RaBePH [P21] / ML-r2SCAN / effective mass of a hole (m*h): 0.86 m0
KSeO3(IO3) [P31] / ML-r2SCAN / effective mass of a hole (m*h): 7.1 m0
monoclinic CdBe3S4 [#15] / an ML model of a calculation of effective masses (r²SCAN on HSE06+D3's structure, without spin-orbit coupling) / direction-averaged hole mass: 0.89 m0
monoclinic LiCeAlS4 [#15] / ML-r²SCAN+rVV10 / effective mass of a hole (m*h): 1.55 m0
HfSe2S [P21/m] / ML-r²SCAN+rVV10, without spin-orbit coupling, averaged at 300 K / direction-averaged hole mass: 0.65 m0
cubic Bi2Te4O11 [#216] / ML-r2SCAN / effective mass of a hole (m*h): 6.9 m0
monoclinic Na2CS3 [#15] / ML-r2SCAN / effective mass of a hole (m*h): 1.60 m0
Ca3As2S8 [P-3m1] / ML-r²SCAN+rVV10 / effective mass of a hole (m*h): 0.92 m0
RbCu3Sc2Te5 [Cmcm] / ML-r2SCAN / effective mass of a hole (m*h): 0.35 m0
cubic Sr7PdSn8F48 [#225] / ML-r2SCAN / effective mass of a hole (m*h): 41 m0
PtRhSnO6 [P42nm] / ML-r2SCAN / effective mass of a hole (m*h): 3.11 m0
monoclinic K5NbO5 [#5] / ML-r2SCAN / effective mass of a hole (m*h): 15.5 m0
tetragonal Mg2FrH5 [#129] / ML-r2SCAN / effective mass of a hole (m*h): 1.03 m0
cubic RaZnIn4F16 [#225] / ML-r2SCAN / effective mass of a hole (m*h): 4.3 m0
monoclinic Y3O4F [#9] / ML-r2SCAN / effective mass of a hole (m*h): 3.7 m0
orthorhombic Ba10Sr15Ge5Bi4Sb6 [#40] / ML-r²SCAN+rVV10 / effective mass of a hole (m*h): 1.29 m0